Surrogate-model predictions

ML-predicted HSE run on GaN, Mg substituting for Ga next to a Na interstitial finished: complex binding energy (energy released on pairing) for Mg_Ga^- + Na_i^+ -> (Mg_Ga-Na_i)^0 = 0.61 eV
estimated HSE run on Si (Fd-3m), Pt migration by the vacancy mechanism, diamond-cubic, on Si's site, paired with a vacancy of Si, charge 0 finished: migration barrier = 1.41 eV
ML-estimated r²SCAN run on 3C-SiC (F-43m), vacancy-assisted diffusion of substitutional Mg on C sites, q = -1 finished: migration barrier = 4.88 eV
ML-predicted HSE run on AlN, Ga substituting for Al next to K substituting for Al (remark: shallow levels aren't counted) finished: charge-state transition level (0/-) under the CBM = 3.95 eV
ML-HSE run on fluorite CeO2, Te substituting for O next to Zr substituting for Ce finished: complex binding energy (energy released on pairing) for Te_O^2+ + Zr_Ce^0 -> (Te_O-Zr_Ce)^2+ = 1.01 eV
ML-HSE run on theta-Al2O3, Li substituting for Al next to a H interstitial finished: complex binding energy (energy released on pairing) for Li_Al^0 + H_i^+ -> (Li_Al-H_i)^+ = 0.88 eV
ML-estimated HSE run on monoclinic HfO2 (P21/c), Cu on Hf's site next to interstitial H finished: complex binding energy (energy released on pairing) for neutral defects = 5.52 eV
estimated HSE run on Ge, substitutional Ru impurity next to a substitutional Te impurity finished: complex binding energy (energy released on pairing) for Fermi energy at the valence band edge = -0.24 eV